Surrogate-model predictions

At the ML-estimated r2SCAN+rVV10 level, the InS(010) (Pnnm)/BaGeO3(001) (P212121) interface shows a W_sep of 0.73 J/m^2. At the ML-estimated r2SCAN+rVV10 level, the Pt2Te3(0001) (R-3m)/C(110) (Fd-3m) interface (remark: this method failed a lab check: work of separation) shows a W_sep of 1.63 J/m^2. According to ML-estimated r2SCAN+rVV10, the TbHg(110) (Pm-3m)/ScGe2(010) (Cmcm) interface has a W_sep of 2.21 J/m^2. At the ML-estimated r2SCAN+rVV10 level, the YbHg(100) (Pm-3m)/RbCl(110) (Fm-3m) interface (remark: this method failed a lab check: work of separation) shows a W_sep of 0.41 J/m^2. According to ML-estimated r2SCAN+rVV10, the Ti3Al(0001) (P63/mmc)/LuPO4(110) (I41/amd) interface (remark: this method failed a lab check: work of separation) has a W_sep of 1.76 J/m^2. At the ML-estimated r2SCAN+rVV10 level, the CuAl2(101) (I4/mcm)/Pb(111) (Fm-3m) interface shows a W_sep of 1.38 J/m^2. According to ML-estimated r2SCAN+rVV10, the VTc(110) (Pm-3m)/HfS2(0001) (P-3m1) interface (remark: this method failed a lab check: work of separation) has a W_sep of 1.77 J/m^2. At the ML-estimated r2SCAN+rVV10 level, Pd(111)/HfSi2(111) (remark: this method has passed no lab check, and failed one on pairs that react) shows a W_sep of 4.27 J/m^2. According to ML-estimated r2SCAN+rVV10, Pnma TiSi(001) on Fm-3m LaMg3(100) has a W_sep of 1.98 J/m^2. At the ML-estimated r2SCAN+rVV10 level, the MoO2(10-1) (P21/c)/Ge(110) (Fd-3m) interface (remark: this method failed a lab check: work of separation) shows a W_sep of 1.21 J/m^2. At the ML-estimated r2SCAN+rVV10 level, K(110)/NbB(111) (remark: this method has passed no lab check, and failed one on pairs that react) shows a W_sep of 0.98 J/m^2. At the ML-estimated r2SCAN+rVV10 level, Pm-3m SrTl(100) on Pm-3m KMgF3(100) (remark: this method failed a lab check: work of separation) shows a W_sep of 1.06 J/m^2. At the ML-estimated r2SCAN+rVV10 level, the PtSi(100) (Pnma)/GaGeTe(0001) (R-3m) interface (remark: this method failed a lab check: work of separation) shows a W_sep of 0.42 J/m^2. At the ML-estimated r2SCAN+rVV10 level, Cmcm LaRh(010) on Pm-3m ZrRh3(111) shows a W_sep of 2.83 J/m^2. According to ML-estimated r2SCAN+rVV10, P-3m1 Co2AlSi2(01-11) on I41/amd Sn(100) has a W_sep of 1.76 J/m^2. According to ML-estimated r2SCAN+rVV10, the Na(110) (Im-3m)/MgB2(0001) (P6/mmm) interface has a W_sep of 1.96 J/m^2.